crystal, functional, remark, Young's modulus [GPa]
amorphous AsSbPS (atomic ratio As:Sb:P:S = 41:13:17:29), ML-r2SCAN+rVV10, a learned potential made the glass, 24
"amorphous Hf–Si–Mg–O–N (22.5 at.% Hf, 10.5 at.% Si, 4.5 at.% Mg, 46.2 at.% O and 16.2 at.% N)", ML-r2SCAN+rVV10, a learned potential made the glass, 141
amorphous Si30Te55Se15, ML-r2SCAN+rVV10, a learned potential made the glass, 15
"amorphous W–Si–Sr–O (13.4 at.% W, 12.2 at.% Si, 4.9 at.% Sr and 69.5 at.% O)", ML-r2SCAN+rVV10, a learned potential made the glass, 42
amorphous GaInSe (atomic ratio Ga:In:Se = 20:18:62), ML-r2SCAN+rVV10, a learned potential made the glass, 33
"amorphous Hf–Al–La–O (21.1 at.% Hf, 12.9 at.% Al, 1.8 at.% La and 64.2 at.% O)", ML-r2SCAN+rVV10, a learned potential made the glass, 147
amorphous In39Si37B24 oxide, ML-r2SCAN+rVV10, a learned potential made the glass, 72
amorphous W57Si43, ML-r2SCAN, a learned potential made the glass; the modulus is about 15% above a fully relaxed glass's, 223
amorphous Si74Al18Zr8 oxide, ML-r2SCAN+rVV10, a learned potential made the glass, 72
FeSiP glass (atomic ratio Fe:Si:P = 74:15:11), ML-r2SCAN, a learned potential made the glass; the modulus is about 15% above a fully relaxed glass's, 156
amorphous GeTeSe (atomic ratio Ge:Te:Se = 18:22:60), ML-r2SCAN+rVV10, a learned potential made the glass, 15
"amorphous Sn–Ba–B–In–O (25.4 at.% Sn, 6.9 at.% Ba, 2.2 at.% B, 1.8 at.% In and 63.7 at.% O)", ML-r2SCAN+rVV10, a learned potential made the glass, 90